# Surrogate-model predictions for materials that may not exist

LiMgBeInTe<sub>4</sub> (space group I-4, No. 82) (temperature: 300) was studied in ML-r²SCAN+rVV10, where its lattice contribution to the thermal conductivity at 300 K (directional average, single isotope per element, r2SCAN + BTE) equals 6.9 W m⁻¹ K⁻¹.
glassy 78SiO<sub>2</sub>-13.4Na<sub>2</sub>O-8.5Nb<sub>2</sub>O<sub>5</sub> (mol%) was studied in ML-DFT-r2SCAN (remark: a learned potential made the glass), where its dielectric constant κ (static) equals 6.14.
CoBO<sub>3</sub>(01-12) surface (space group R-3, No. 148) was studied in ML-DFT-r2SCAN, where its specific surface energy equals 1.33 J m-2.
Li<sub>2</sub>BeSiSe<sub>4</sub>(010) surface (space group Pc, No. 7) was studied in ML-DFT-r2SCAN, where its E<sub>vac</sub> − E<sub>VBM</sub> equals 6.17 eV.